formula; symmetry; theory; electron effective mass along c [m_e]
Pb4Bi6Se3S10; #121; ML-r2SCAN+rVV10; 0.91